A fitted model's guesses for real and hypothetical materials (not simulated directly).

Formula & Method & Remark & Formation energy per atom [eV atom⁻¹] \\
\hline
amorphous Ta87Sr13 & ML-r2SCAN & a learned potential made the glass & 0.37 \\
amorphous Lu₀.₆₉Y₀.₃₁O₁.₅ & ML-r²SCAN+rVV10 & a learned potential made the glass & -3.73 \\
amorphous Fe63B17C10Co10 & ML-r2SCAN & a learned potential made the glass & 0.10 \\
amorphous S₂₉Sb₂₅Se₄₆ & ML-r²SCAN+rVV10 & a learned potential made the glass & -0.05 \\
amorphous Ge₀.₃₇Si₀.₃₇Zn₀.₂₆O₁.₇₄ & ML-r²SCAN+rVV10 & a learned potential made the glass & -2.18 \\
amorphous Si₀.₇₃Y₀.₂₇OxNy (N/(N+O) = 0.52) & ML-r²SCAN+rVV10 & a learned potential made the glass & -2.18 \\
amorphous Co78B18Ta4 & ML-r2SCAN & a learned potential made the glass & 0.03 \\
amorphous Hf72Lu28 oxynitride with 25% N & ML-r²SCAN+rVV10 & a learned potential made the glass & -3.22 \\
amorphous silicon zirconium calcium oxide (Zr/(Si+Zr+Ca) = 0.14, Ca/(Si+Zr+Ca) = 0.08) & ML-r²SCAN+rVV10 & a learned potential made the glass & -3.08 \\
amorphous Zn₀.₅₆Ge₀.₂P₀.₁₈Ga₀.₀₆O₁.₅ & ML-r²SCAN+rVV10 & a learned potential made the glass & -1.91 \\
amorphous H₃₁Mo₂₈Ti₄₁ (mass density 2.115 g cm⁻³) & ML-r²SCAN+rVV10 & a learned potential made the glass & -0.08 \\
Si₃₇W₆₃ glass & ML-r2SCAN & a learned potential made the glass & 0.13 \\